Compound; Space group; System; Method; Remark; Result
ScGa2; Fddd; (100) surface; ML-r²SCAN; -; surface energy 1.20 J/m²
CsMgPO4·H2O; Pmn21; (010) surface; ML-r²SCAN; -; surface energy 0.31 J/m²
Mg₂In₃AlO₈; C2/m, No. 12; -; ML-r²SCAN; -; shear modulus 70 GPa
bilayer FeBr2; -; -; ML-r²SCAN+rVV10; this method failed a lab check; work of separation 0.214 J/m²
TiAl3 on InGaAs2(001); -; -; ML-r²SCAN with HSE06 band edges; this method failed a lab check; electron barrier -0.19 eV
Na2UTeO7; Ama2; -; ML-r²SCAN; -; energy of formation -2.24 eV per atom
a-La₀.₆₂Si₀.₂₅W₀.₁₃O₁.₈₂; -; -; ML-r²SCAN+rVV10; a learned potential made the glass; density 5.69 g/cm³
XeTe₄O₄F₂₀; P1̄, No. 2; -; ML-r²SCAN+rVV10; -; estimated band gap 3.15 eV
Ba₂Au₃In₅; Ibam, No. 72; -; ML-r²SCAN; -; estimated band gap 0.00 eV
amorphous Zn42Sn40In13Ga5 oxide; -; -; ML-r²SCAN+rVV10; a learned potential made the glass; density 6.29 g/cm³
Si₀.₁₂₅Ge₀.₈₇₅/Ge heterostructure on a (110) GaSb substrate; -; -; ML-HSE06+SOC; this method failed a lab check; electron barrier from the first layer into the second -0.04 eV
CsF(100) with a ZnSe₂(100) overlayer; -; -; ML-r²SCAN+rVV10 with HSE06 band edges; -; valence offset (film less substrate) 1.64 eV